Crystal & Space group & Theory & Result \\
\hline
YGe deposited on β-Ga2O3(001) & - & ML-DFT (r2SCAN) & interface energy -3.55 J/m² \\
Np8ScBi7Ru8O48 & P4, No. 75 & ML-DFT (r2SCAN) & hole mass 7.5 m_e \\